Machine-learning estimates for possibly hypothetical materials:

With ML-r²SCAN, we obtain for orthorhombic YZnSc (space group #62) a bulk modulus of 63 GPa.

Calculations on BiB3O6 (space group C2) with ML-r²SCAN yield a bulk modulus of 45 GPa.

With ML-r²SCAN, we obtain for rhombohedral SrNa6F8 (space group #148) a bulk modulus of 44 GPa.

With ML-r²SCAN, we obtain for tetragonal Zn2FeCrAsO3 (space group #129) a bulk modulus of 116 GPa.

With ML-r²SCAN, we obtain for orthorhombic Ti2MoSc (space group #31) a bulk modulus of 114 GPa.

With ML-r2SCAN+U, we obtain for TiTa3O6 (space group R-3) a bulk modulus of 174 GPa.

With ML-r²SCAN, we obtain for rhombohedral strontium hexafluoroplumbate(IV) (SrPbF6) (space group #148) a bulk modulus of 9 GPa.

With ML-r²SCAN, we obtain for Mg13Al2Zn11Si6 (space group Fmmm) a bulk modulus of 64 GPa.

Calculations on monoclinic Ni2Mg2Zn7 (space group #12) with ML-r²SCAN yield a bulk modulus of 95 GPa.

Calculations on La2Pd3AgGa4 (space group P-4m2) with ML-r²SCAN yield a bulk modulus of 99 GPa.

With ML-r²SCAN, we obtain for RaMgIn2Ge (space group Imm2) a bulk modulus of 41 GPa.

Calculations on rhombohedral Hf2V3Cr (space group #166) with ML-r²SCAN yield a bulk modulus of 106 GPa.

With ML-r²SCAN, we obtain for monoclinic BaCa2B6Pd6 (space group #6) a bulk modulus of 100 GPa.

Calculations on orthorhombic indium(III) fluoride (InF3) (space group #62) with ML-r²SCAN yield a bulk modulus of 18 GPa.

With ML-r²SCAN, we obtain for tetragonal Hf2GaSn (space group #123) a bulk modulus of 117 GPa.

With ML-r²SCAN, we obtain for orthorhombic RhZnGe2 (space group #63) a bulk modulus of 122 GPa.